amorphous Al56Ge44 oxide
functional: ML-r2SCAN+rVV10
remark: a learned potential made the glass
formation energy: -2.5 eV atom⁻¹